Surrogate-model predictions

{"formula": "SnO2", "sg": "P42/mnm", "case": "Br migration by the interstitial mechanism, rutile, charge -1", "xc": "estimated r2SCAN meta-GGA", "migration barrier [eV]": 0.39}
{"formula": "hexagonal lanthanum sesquioxide", "sg": "P-3m1, trigonal", "case": "Cl_i–Hf_La pair", "xc": "ML-predicted HSE06 hybrid DFT", "remark": "shallow levels aren't counted", "double donor level (+2/+1) above E_v [eV]": 2.4}
{"formula": "AlAs", "sg": "F-43m", "case": "Ta migration by the interstitial mechanism, zinc-blende, charge +1", "xc": "surrogate HSE06 hybrid DFT", "migration barrier [eV]": 1.86}
{"formula": "2H-moly disulfide", "case": "Sn_Mo–Se_S pair", "xc": "surrogate HSE06 hybrid DFT", "complex binding energy (neutral defects, positive = bound) [eV]": -0.07}